crystal, space group, functional, modulus of rigidity [GPa]
MgPd2In2, P-3m1, ML-r²SCAN, 40.4
MgAu8Sn2, Immm, ML-r²SCAN, 18.2
Ga3O3N, Ima2, ML-r²SCAN, 88
Y3ONS2, C2/c, ML-r²SCAN, 51
CaMgPt4, F-43m, ML-r²SCAN, 62
La2TaSe6, Fm-3m, ML-r²SCAN, 21.0
Sm2MnIr3, R-3m, ML-r²SCAN, 64
Zr5S8, Cm, ML-r2SCAN+rVV10, 39.7
Ag10Si6F, I-42m, ML-r²SCAN, 29.2
LaWTeO6, P-31c, ML-r²SCAN, 40.4
BaCaEr6Ir14Si14, Pmn21, ML-r²SCAN, 88
Mg9Ti3Po2O21, Pbam, ML-r²SCAN, 79
GdUH2I4, P-6m2, ML-r2SCAN+rVV10, 13.8
Li4ReO5, I4/m, ML-r²SCAN, 72
MnSe2O6F2, P-3, ML-r2SCAN+U+rVV10, 16.8
Cu3GaS4, P-43m, ML-r²SCAN, 25.9
BaZnIn2Sn, Imm2, ML-r²SCAN, 22.6
Y4GaS2, Cmcm, ML-r²SCAN, 41.1
CuMoO4, Cmcm, ML-r²SCAN, 35.3
La5Ge2Ni, I4/mcm, ML-r²SCAN, 17.3
Co20Ga3C6, Fm-3m, ML-r²SCAN, 100
Zr3Pa4Ti3Os8, I41md, ML-r²SCAN, 72
Cs2MgGeTe4, C2, ML-r2SCAN+rVV10, 5.9
BaMgO2, R-3c, ML-r²SCAN, 40.0